Surrogate-model predictions

{"formula": "Pm-3m NdCd(111) on Imm2 SrSi6N8(010)", "xc": "ML-r2SCAN+rVV10", "remark": "this method failed a lab check: work of separation", "work per unit area to separate the interface into two free surfaces [J/m^2]": 1.96}
{"formula": "I41/amd YSi2(001) on P63/mmc Pt2Si3(10-10)", "xc": "ML-r2SCAN+rVV10", "work per unit area to separate the interface into two free surfaces [J/m^2]": 2.05}
{"formula": "R3̄m YOF(0001) covered by P3̄m1 SnS₂(0001)", "xc": "ML-r2SCAN+rVV10", "work per unit area to separate the interface into two free surfaces [J/m^2]": 0.41}
{"formula": "Fd-3m LaPt2(110) on P63/mmc Hf(0001)", "xc": "ML-r2SCAN+rVV10", "work per unit area to separate the interface into two free surfaces [J/m^2]": 4.18}
{"formula": "P2₁/c Ba₂Bi₂O₅(100) covered by P3̄m1 Ta₂C(101̄0)", "xc": "ML-r2SCAN+rVV10", "remark": "this method failed a lab check: work of separation", "work per unit area to separate the interface into two free surfaces [J/m^2]": 2.25}
{"formula": "Fdd2 Au₂O₃(010) covered by P6₃/mmc Re(0001)", "xc": "ML-r2SCAN+rVV10", "remark": "this method failed a lab check: work of separation", "work per unit area to separate the interface into two free surfaces [J/m^2]": 5.18}
{"formula": "Pm-3m ScAl3(110) on F-43m LiAlSi(110)", "xc": "ML-r2SCAN+rVV10", "remark": "this method failed a lab check: work of separation", "work per unit area to separate the interface into two free surfaces [J/m^2]": 1.98}
{"formula": "Co(0001) on B-ended Mo2B(001) (CuAl2 structure)", "xc": "ML-r2SCAN+rVV10", "remark": "this method has passed no lab check, and failed one on pairs that react", "reversible work per unit area to separate the interface into two free surfaces [J/m^2]": 4.53}
{"formula": "Pm3̄m FeCo(110) covered by Pm3̄m NiAl(110)", "xc": "ML-r2SCAN+rVV10", "work per unit area to separate the interface into two free surfaces [J/m^2]": 4.3}
{"formula": "I4̄2m Cu₂CdSnS₄(001) covered by I4/mcm TiSb₂(101)", "xc": "ML-r2SCAN+rVV10", "remark": "this method failed a lab check: work of separation", "work per unit area to separate the interface into two free surfaces [J/m^2]": 0.85}
{"formula": "P63/mmc Zr(10-11) on Pm-3m ScAl3(110)", "xc": "ML-r2SCAN+rVV10", "work per unit area to separate the interface into two free surfaces [J/m^2]": 3.37}
{"formula": "F4̄3m BeS(110) covered by Pm3̄m YbPd(110)", "xc": "ML-r2SCAN+rVV10", "remark": "this method failed a lab check: work of separation", "work per unit area to separate the interface into two free surfaces [J/m^2]": 1.37}
{"formula": "Pnma BaCu₂S₂(101) covered by I4/mmm Th₂N₂Te(101)", "xc": "ML-r2SCAN+rVV10", "work per unit area to separate the interface into two free surfaces [J/m^2]": 1.11}
{"formula": "P6/mmm HfB2(0001) on P63/mmc Re(10-10)", "xc": "ML-r2SCAN+rVV10", "work per unit area to separate the interface into two free surfaces [J/m^2]": 5.41}
{"formula": "F4̄3m TiPtGe(100) covered by Fm3̄m GeTe(100)", "xc": "ML-r2SCAN+rVV10", "work per unit area to separate the interface into two free surfaces [J/m^2]": 1.9}
{"formula": "P6₃/mmc Ti(0001) covered by I4/mmm TiH₂(112)", "xc": "ML-r2SCAN+rVV10", "work per unit area to separate the interface into two free surfaces [J/m^2]": 3.34}
{"formula": "Fm-3m Pb(111) on P-62m TaN(10-10)", "xc": "ML-r2SCAN+rVV10", "work per unit area to separate the interface into two free surfaces [J/m^2]": 2.29}
{"formula": "Pnma TiB(001) covered by Pmmn CuTe(001)", "xc": "ML-r2SCAN+rVV10", "work per unit area to separate the interface into two free surfaces [J/m^2]": 1.5}
{"formula": "P2/c GdTaO₄(010) covered by Fd3̄m LaMg₂(110)", "xc": "ML-r2SCAN+rVV10", "remark": "this method failed a lab check: work of separation", "work per unit area to separate the interface into two free surfaces [J/m^2]": 1.38}
{"formula": "TiN(001)/CrB-type TaB(111) interface", "xc": "ML-r2SCAN+rVV10", "remark": "this method has passed no lab check, and failed one on pairs that react", "reversible work per unit area to separate the interface into two free surfaces [J/m^2]": 2.4}
{"formula": "R-3m RbTbSe2(11-20) on Cmc21 Sr2Nb2O7(010)", "xc": "ML-r2SCAN+rVV10", "work per unit area to separate the interface into two free surfaces [J/m^2]": 0.68}
{"formula": "Pt(001)/C40-type TaSi₂(0001) interface", "xc": "ML-r2SCAN+rVV10", "remark": "this method has passed no lab check, and failed one on pairs that react", "reversible work per unit area to separate the interface into two free surfaces [J/m^2]": 5.2}
{"formula": "R3̄m NaLuS₂(101̄4) covered by F4̄3m CdTe(110)", "xc": "ML-r2SCAN+rVV10", "work per unit area to separate the interface into two free surfaces [J/m^2]": 0.34}
{"formula": "I4/mmm In(101) on Pm-3m KMgF3(100)", "xc": "ML-r2SCAN+rVV10", "remark": "this method failed a lab check: work of separation", "work per unit area to separate the interface into two free surfaces [J/m^2]": 0.25}